Compound	Symmetry	System	Theory	Remark	(1+/0) donor level below the conduction band [eV]
CaZnO<sub>2</sub>	Pnma	substitutional Tm impurity at the Ca site	ML-r2SCAN with HSE06 band edges	further charges may be stable; 4f levels left out	0.0
Sr<sub>2</sub>GaSiN	P2<sub>1</sub>/m	substitutional La impurity at the Sr site	ML-r2SCAN with HSE06 band edges	further charges may be stable	0.0
Sr<sub>2</sub>Cd<sub>2</sub>Fe<sub>2</sub>O<sub>7</sub>	I-42m	substitutional Ga impurity at the O site	ML-r2SCAN with HSE06 band edges	further charges may be stable	0.7
Ba<sub>2</sub>VN<sub>3</sub>	C2/c	substitutional Zr impurity at the Ba site	ML-r2SCAN with HSE06 band edges	further charges may be stable	0.0